Within ML-r2SCAN, Sc3Al3Ga6Pd8Rh4 (P-1) is found to have a plasma energy of 3.51 eV.

Within ML-r2SCAN, GaIrAl (P63/mmc) is found to have a plasma energy of 6.30 eV.

La6Al9V3Ag2 (R3m) was studied in ML-r2SCAN, where its plasma energy equals 1.52 eV.

Within ML-r2SCAN, CeMn2Sn2 (I4/mmm) is found to have a plasma energy of 1.37 eV.

Within ML-r2SCAN, GdOs2B2 (Ima2) is found to have a plasma energy of 2.71 eV.

Within ML-r2SCAN, V9Zn2InNi9Sb2 (R3m) is found to have a plasma energy of 1.44 eV.

Within ML-r²SCAN+rVV10, YSi3 (Pmm2) is found to have a plasma energy of 4.81 eV.

Sc2MgAu6 (C2/m) was studied in ML-r2SCAN, where its plasma energy equals 4.22 eV.